Note: every value here is a machine-learned estimate of the named method's result; none was calculated or measured. Some random noise has been added.

According to estimated HSE06, the pair binding energy for Mo on the In sublattice directly beside Cr at an interstitial site in InP (F-43m) (remark: all defects neutral) equals 1.5 eV.
For a system consisting of the nearest-neighbour configuration of Au on the C sublattice and one Co atom in an interstitial position in diamond, the estimated HSE06 neutral-state binding energy is about 5.18 eV.
The predicted pairing energy (isolated neutral defects minus neutral pair, positive if bound) for a vacancy left by a missing Ga atom directly beside interstitial Co in Ga2O3, using estimated HSE06, is 9.7 eV.
What does estimated HSE06 give for the defect-pair binding energy of Bi at a site normally held by Ge in the first coordination shell of the Fe interstitial in rutile GeO2 (remark: all defects neutral)? about 0.01 eV.
The estimated HSE06 value of the pair binding strength (energy by which the neutral pair lies below its separate neutral constituents) for substitutional F on the N site in the first coordination shell of interstitial Au in wurtzite GaN is 3.2 eV.
The estimated HSE06 functional places the binding energy (cost of moving the two defects far apart, all species neutral) for a pair of adjacent defects in zinc-blende GaP comprising the N interstitial and the Si_Ga substitutional defect at about 2.0 eV.
For the pair binding energy of Ag at an interstitial site and the Hf_i defect on neighbouring sites in diamond (remark: all defects neutral), estimated HSE06 yields 4.9 eV.
The value we adopt for the estimated HSE06 neutral binding energy (referenced to the two isolated neutral defects, positive if pairing is favoured) of C at a site normally held by O in the first coordination shell of interstitial Ni in BeO is 6.2 eV.
In this work, the defect-defect binding energy for monolayer WS2 containing an extra B atom on the monolayer and Br on the S sublattice as nearest neighbours (remark: all defects neutral) at the estimated HSE06 level is 3.3 eV.
Here the binding energy (neutral pair relative to its separate neutral parts, positive if bound) for the 1NN complex of Sc at a site normally held by Ga with a single Hf atom replacing Ga in Ga2O3 (C2/m) is given by estimated HSE06 as 0.50 eV.
When a pair of adjacent defects in θ-Al2O3 comprising one Nb atom in an interstitial position and one N atom in an interstitial position (remark: all defects neutral) is treated with estimated HSE06, the defect-pair binding energy is 6.9 eV.
In this work, the neutral-pair binding energy (positive when the pair is more stable than its separate neutral parts) for BeO containing Sb occupying one O site and one O atom in an interstitial position as nearest neighbours at the estimated HSE06 level is 4.2 eV.
